{"compound": "Li3ReWO8", "space_group": "No. 160", "method": "ML-r²SCAN", "me* [m0]": 13}
{"compound": "C12H7I3O", "space_group": "P-1", "method": "ML-r2SCAN+rVV10", "bulk modulus B [GPa]": 11}
{"compound": "Ni2HgSiSe4", "space_group": "Pmn21", "system": "Ca on Hg's site", "method": "ML-HSE", "remark": "further charges may be stable", "transition level ε(0/1+) measured from the VBM [eV]": 0.1}
{"compound": "Y5Sn6", "space_group": "No. 65", "system": "(131) slab", "method": "ML-r²SCAN", "work function φ [eV]": 4.0}
{"compound": "Sc2Ga4MoPd2Ru5", "space_group": "No. 119", "method": "ML-r²SCAN", "G [GPa]": 90}
{"compound": "LiGeAlS4", "space_group": "No. 82", "method": "ML-r²SCAN", "me* [m0]": 1.0}
{"compound": "4H-SiC–amorphous Ge0.9In0.1O1.42N0.35 interface", "method": "ML-r2SCAN with hybrid band edges", "remark": "a learned potential made the glass; this method failed a lab check", "electron tunneling barrier [eV]": -0.7}
{"compound": "Si3Ge(110) [diamond structure (100)] contacted by niobium monoxide (110), coincidence cell 2", "method": "ML-r2SCAN+rVV10 with HSE06 band edges", "remark": "this method failed a lab check", "barrier height ΦBn [eV]": 0.4}
{"compound": "amorphous Ga2O3–In2O3–SiO2–ZnO (59.5 mol% Ga2O3, 12.9 mol% In2O3, 15.5 mol% SiO2, 12.1 mol% ZnO)", "method": "ML-r2SCAN+rVV10", "remark": "a learned potential made the glass", "energy of formation from the elements [eV atom⁻¹]": -2.0}
{"compound": "TlAgCd2O4", "space_group": "Pm", "method": "ML-r²SCAN", "estimated band-gap energy [eV]": 0.0}
{"compound": "amorphous Al2O3–GeO2 (37.9 mol% Al2O3, 62.1 mol% GeO2)", "method": "ML-r²SCAN", "remark": "a learned potential made the glass", "ε(0)": 8}
{"compound": "SmPtGe", "space_group": "No. 62", "system": "neutral Ge vacancy (V_Ge), Ge-rich chemical potentials", "method": "ML-r²SCAN", "E_f [eV]": 2.4}
{"compound": "In3AlAs4", "space_group": "No. 215", "system": "neutral Al vacancy (V_Al), Al-rich chemical potentials", "method": "ML-r2SCAN+rVV10", "E_f [eV]": 4.3}
{"compound": "PtIrTe4", "space_group": "No. 10", "method": "ML-HSE", "estimated band-gap energy [eV]": 0.0}
{"compound": "amorphous Nb91Ca9 oxynitride with 77% N", "method": "ML-r2SCAN+rVV10", "remark": "a learned potential made the glass", "modulus of elasticity [GPa]": 132}
{"compound": "Sb2O5", "space_group": "No. 82", "method": "ML-r²SCAN", "r2SCAN-calculated ε_inf": 4.1}
{"compound": "La2TeO6", "space_group": "No. 14", "system": "(010) slab, from the bulk band edges", "method": "ML-HSE", "VBM depth below vacuum [eV]": 7.6}
{"compound": "P63/mmc MoSe2(0001) on R-3c LaAlO3(10-14)", "method": "ML-r2SCAN+rVV10 with HSE06 band edges", "valence-band edge of MoSe2 above that of LaAlO3 [eV]": 2.2}
{"compound": "LaIr2O6", "space_group": "No. 2", "system": "absolute temperature 300 K", "method": "ML-r²SCAN", "lattice thermal conductivity κl in the absence of isotopic disorder [W/m·K]": 8}
{"compound": "Pd", "space_group": "No. 194", "system": "interstitial Pd (Pd_i) diffusion, path: the easiest", "method": "ML-r2SCAN on a learned potential's paths", "migration barrier [eV]": 0.3}
{"compound": "TlPdAsO4", "space_group": "C2/c", "method": "ML-r²SCAN", "hole effective mass [m0]": 2.4}
{"compound": "Zr5Se4", "space_group": "No. 87", "system": "(210) slab", "method": "ML-r²SCAN", "work function φ [eV]": 3.3}
{"compound": "Ca3Au2Sb2", "space_group": "No. 12", "system": "(001) slab", "method": "ML-RPBE", "adsorption energy of atomic carbon at the GGA-RPBE level [eV]": 3.9}
{"compound": "indium arsenide–amorphous scandium oxide interface", "method": "ML-r2SCAN with hybrid band edges", "remark": "a learned potential made the glass; this method failed a lab check", "electron tunneling barrier [eV]": 3.3}